Formula & Symmetry & System & Method & Remark & Result \\
\hline
monoclinic Sm2O4(001) surface & C2/m & from the bulk band edges & ML-DFT-HSE06 & 4f levels left out & E_vac − E_VBM 6.47 eV \\
bilayer YGaI & - & - & ML-r2SCAN+rVV10 & this method failed a lab check & work of adhesion 0.236 J/m² \\
MgCu2 contact to 6H-SiC(0001) & - & - & ML-r2SCAN with HSE06 band edges & this method failed a lab check & electron injection barrier 1.31 eV \\
orthorhombic Rh2Hf3Y2 & Cmcm & - & ML-DFT-r2SCAN & - & enthalpy of formation -0.52 eV/atom \\
Ga(010) on Si3N4(0001) (α-silicon nitride structure) & - & - & ML-r2SCAN+rVV10 & this method failed a lab check & interfacial work of separation 1.54 J/m² \\
In5As3S3 & Cm & - & ML-r2SCAN+rVV10 & - & predicted band-gap energy 0.79 eV \\
YCu(SeO4)(OH) & P21/m & - & ML-DFT-r2SCAN & - & predicted band-gap energy 1.61 eV \\
bilayer TiOCl & - & - & ML-r2SCAN+rVV10 & this method failed a lab check & work of adhesion 0.223 J/m² \\